# Machine-learning estimates for real and hypothetical materials (not first-principles results)

| Compound | Theory | Remark | Result |
|---|---|---|---|
| P3121 BeF2(10-10) on I-42d AgAlS2(110) | ML-r²SCAN+rVV10 with HSE06 band edges | - | valence band offset (BeF2 relative to AgAlS2) -5.42 eV |
| F-43m SiC(110) on R-3m MgCN2(01-12) | ML-r²SCAN+rVV10 with HSE06 band edges | - | valence band offset (SiC relative to MgCN2) 1.43 eV |
| Fm-3m Mg2Ge (111) on P2_1/m PbTi3O7 (001) | ML-r²SCAN+rVV10 with HSE06 band edges | - | valence band offset (Mg2Ge relative to PbTi3O7) 2.80 eV |
| Pnma CaZrO3 (001) on Pbam Bi2Al4O9 (100) | ML-r²SCAN+rVV10 with HSE06 band edges | - | valence band offset (CaZrO3 relative to Bi2Al4O9) -0.65 eV |
| P-4m2 InGaAs2 (112) [zincblende (110)] on I4/mmm Bi2O2Te (101), lattice match 3 | ML-r²SCAN+rVV10 with HSE06 band edges | - | valence band offset (InGaAs2 relative to Bi2O2Te) 0.14 eV |
| P2_12_12_1 As2O5 (101) on Cmcm AgCuS (010) | ML-r²SCAN+rVV10 with HSE06 band edges | - | valence band offset (As2O5 relative to AgCuS) -2.83 eV |
| Fm-3m CsF(100) on Pnnm FeSe2(010) | ML-r²SCAN+rVV10 with HSE06 band edges | - | valence band offset (CsF relative to FeSe2) -1.60 eV |
| R-3 ZnPtF6 (01-12) on P4/nmm LaSF (001) | ML-r²SCAN+rVV10 with HSE06 band edges | - | valence band offset (ZnPtF6 relative to LaSF) -2.02 eV |
| C2/c Nb2O5 (100) on I4/m Ba2CaWO6 (101) | ML-r²SCAN+rVV10 with HSE06 band edges | - | valence band offset (Nb2O5 relative to Ba2CaWO6) -1.17 eV |
| Cmcm Ca3VN3 (001) on F-43m ScNiSb (110), lattice match 2 | ML-r²SCAN+rVV10 with HSE06 band edges | - | valence band offset (Ca3VN3 relative to ScNiSb) -1.23 eV |
| Fm-3m LiI (100) on Fm-3m ZrO2 (110) | ML-r²SCAN+rVV10 with HSE06 band edges | - | valence band offset (LiI relative to ZrO2) 1.74 eV |
| R3m InSe (0001) on P2/c GdTaO4 (11-1) | ML-r²SCAN+rVV10 with HSE06 band edges | 4f levels left out | valence band offset (InSe relative to GdTaO4) 2.31 eV |
| P-43m Cu3NbS4(110) on Pm-3m BaSnO3(110) | ML-r²SCAN+rVV10 with HSE06 band edges | - | valence band offset (Cu3NbS4 relative to BaSnO3) 2.17 eV |
| Pnma YF3 (101) on Fd-3m Si (100) | ML-r²SCAN+rVV10 with HSE06 band edges | - | valence band offset (YF3 relative to Si) -6.69 eV |
| Pm-3m CsPbF3(110) on P42/mnm SnO2(101), fit 3 | ML-r²SCAN+rVV10 with HSE06 band edges | - | valence band offset (CsPbF3 relative to SnO2) 2.10 eV |
| P-4m2 InGaAs2(100) [zincblende (110)] on P63/mmc BN(0001) | ML-r²SCAN+rVV10 with HSE06 band edges | - | valence band offset (InGaAs2 relative to BN) 1.87 eV |
| Fm-3m GeTe(110) on Fm-3m LaP(100) | ML-r²SCAN+rVV10 with HSE06 band edges | - | valence band offset (GeTe relative to LaP) 0.46 eV |
| Pmc21 AlGaN2(100) [wurtzite (11-20)] on R-3 CrCl3(0001) | ML-r²SCAN+rVV10 with HSE06 band edges | - | valence band offset (AlGaN2 relative to CrCl3) 1.90 eV |
| I4/mcm TlInSe2 (100) on F-43m InP (111)B | ML-r²SCAN+rVV10 with HSE06 band edges | - | valence band offset (TlInSe2 relative to InP) -0.03 eV |
| F-43m BP (110) on P2_1/m PbTi3O7 (001) | ML-r²SCAN+rVV10 with HSE06 band edges | - | valence band offset (BP relative to PbTi3O7) 1.80 eV |
| Fm-3m AgBr (100) on Cmc2_1 BaMgF4 (010) | ML-r²SCAN+rVV10 with HSE06 band edges | - | valence band offset (AgBr relative to BaMgF4) 4.34 eV |
| Im-3 IrP3 (110) on P6_3mc PbI2 (0001) [4H polytype], lattice match 2 | ML-r²SCAN+rVV10 with HSE06 band edges | - | valence band offset (IrP3 relative to PbI2) 2.57 eV |
| Cmcm La3TaO7 (001) on I-42d CuInSe2 (110) | ML-r²SCAN+rVV10 with HSE06 band edges | - | valence band offset (La3TaO7 relative to CuInSe2) -2.27 eV |
| P-3m1 Er2O2Se(01-11) on F-43m AlAs(110) | ML-r²SCAN+rVV10 with HSE06 band edges | 4f levels left out | valence band offset (Er2O2Se relative to AlAs) -0.70 eV |
| P21 HfZrO4(001) [ferroelectric hafnia (100)] on P4mm BaTiO3(110) | ML-r²SCAN+rVV10 with HSE06 band edges | - | valence band offset (HfZrO4 relative to BaTiO3) -0.38 eV |
| Amm2 BaTiO3 (100) on Cmcm InVO4 (010) | ML-r²SCAN+rVV10 with HSE06 band edges | - | valence band offset (BaTiO3 relative to InVO4) 1.96 eV |
| Pmn21 Ag3PS4(100) on I-42d AgAlSe2(103), fit 3 | ML-r²SCAN+rVV10 with HSE06 band edges | - | valence band offset (Ag3PS4 relative to AgAlSe2) -0.11 eV |
| P-3m1 HfS2 (0001) on P-3m1 CaMg2As2 (0001) | ML-r²SCAN+rVV10 with HSE06 band edges | - | valence band offset (HfS2 relative to CaMg2As2) -1.51 eV |
| P4_2/mnm MgF2 (110) on P4/n SrBr2 (001) | ML-r²SCAN+rVV10 with HSE06 band edges | - | valence band offset (MgF2 relative to SrBr2) -3.77 eV |
| Pmn2_1 Cu2CdSiSe4 (010) on I4/mmm Ca4Sb2O (001) | ML-r²SCAN+rVV10 with HSE06 band edges | - | valence band offset (Cu2CdSiSe4 relative to Ca4Sb2O) -1.12 eV |
| P6_3/mmc WSe2 (0001) on I-42d AgAlSe2 (110) | ML-r²SCAN+rVV10 with HSE06 band edges | - | valence band offset (WSe2 relative to AgAlSe2) 1.19 eV |
| R-3m GeSb2Te4 (0001) on Fm-3m Rb2TeCl6 (111) | ML-r²SCAN+rVV10 with HSE06 band edges | - | valence band offset (GeSb2Te4 relative to Rb2TeCl6) 2.04 eV |